{"formula": "β-Al0.25In0.25Ga1.5O3/β-Al0.75In0.5Ga0.75O3 on β-In0.25Ga1.75O3(010)", "xc": "an ML model of a dielectric-dependent hybrid + SOC", "remark": "this method failed a lab check", "valence-band offset (first layer minus the second layer) [eV]": 0.0}
{"formula": "Sr0.5Ca0.5Zr0.25Ti0.75O3/KTa0.5Sb0.5O3 heterostructure grown on NdGaO3(001)", "xc": "an ML model of a dielectric-dependent hybrid + SOC", "remark": "this method failed a lab check", "valence-band offset (first layer minus the second layer) [eV]": 0.7}